Rough figures, taken from calculations and perturbed at random.

Approximate DFT-HSE06 predicts the trap level Et − Ev (4-/2-) for a pair made of a Ca atom occupying an Al lattice site and a Si atom occupying an Al lattice site (CaAl–SiAl) in alpha-aluminum oxide (R-3c) (remark: some electrons of Ca_Al–Si_Al(-4) may be the host's own; the host may rearrange around Ca_Al–Si_Al(-4)) to be 8.26 eV.
Approximate DFT-HSE06 binding energy Eb (neutral defects, positive means attraction) for a pair made of a substitutional Pt dopant and a substitutional Zn dopant (PtSi–ZnSi) in c-silicon: about 1.85 eV.
The approximate DFT-r2SCAN metastable trap level Et − Ev (1+/2+) for O on N's site next to a vacancy of N in β-Si3N4 (P63/m) is about 1.9 eV.
The approximate DFT-HSE06 functional places the Em (3D) for vanadium migration by the interstitial mechanism in CaF2 (Fm-3m, fluorite-type, charge +3, unpaired electrons: 2) (remark: r2SCAN's barrier changed by -0.44 eV from the smaller supercell to the larger, so it may not be converged in the cell's size) at 2.42 eV.
The approximate PBE0 value of the binding energy Eb (Zr(Ga)^• + V(O)^•• ⇌ (Zr(Ga)–V(O))^•••, positive means attraction) for a pair made of a Zr atom occupying a Ga lattice site and the O vacancy (ZrGa–VO) in monoclinic gallium(III) oxide (remark: Zr_Ga–v_O(+3) has rearranged away from the named sites) is -0.97 eV.
Going by approximate DFT-r2SCAN, the diffusion activation energy for migration of the Zn(Co)–V(Co) pair in hcp cobalt (P63/mmc) should be 3.06 eV.
For the nickel disilicide (111)/1L bismuth selenide contact (remark: this method failed a lab check: a barrier's change between two contacts, against spectra), the p-type Schottky barrier height at the approximate r²SCAN+rVV10 with HSE06 band edges level of theory is 1.8 eV.
Note on the junction between Ga0.8125Al0.1875N and Al0.6875In0.3125N, (0001) orientation, at the in-plane lattice constant of GaN: conduction-band edge of In0.3125Al0.6875N above that of Al0.1875Ga0.8125N with approximate HSE06 with spin–orbit coupling is about -0.58 eV.
For migration of the F(O)–V(O) pair in monoclinic hafnia (P21/c, charge state +1), the highest saddle-point energy for solute jumps at the approximate DFT-r2SCAN level of theory is 2.5 eV.
At the approximate HSE06 with spin–orbit coupling level, the segregation energy E_seg from the bulk for Al substituting for Ge in plane 3 (site 3, 3 Ge and 1 Si neighbors) at the a-Ti0.33(Si,Ge)0.67/Si0.5Ge0.5 interface, sample 4 is -0.9 eV.
Q: What is the approximate r²SCAN+rVV10 work per unit area to separate the interface into two free surfaces for Ag3Sn (001) deposited on germanium selenide (100) (remark: this method failed a lab check: work of separation)? A: about 0.8 J m⁻².
In this work, the binding energy Eb (neutral defects, positive means attraction) for a pair made of a Ge atom occupying a Si lattice site and an interstitial H atom (Ge(Si)–H(i)) in β-silicon nitride at the approximate DFT-HSE06 level is 0.42 eV.
For the Em (3D) for diffusion of interstitial Ge in zinc-blende aluminum arsenide (F-43m, charge state +2), the approximate DFT-HSE06 value is about 1.55 eV.
The value we adopt for the approximate DFT-HSE06 binding energy Eb (EF at the CBM, positive means attraction) of a pair made of a La atom occupying a Sr lattice site and a Na atom occupying a Sr lattice site (LaSr–NaSr) in antiferrodistortive STO (remark: sensitive to the host's soft mode; the perfect host can distort, which the reference lacks) is about -0.7 eV.
With approximate r²SCAN with HSE06 band edges, the p-type Schottky barrier height for zirconium monosilicide on top of silicon (100), with In segregated at the interface (remark: this method failed its lab check) is 1.18 eV.
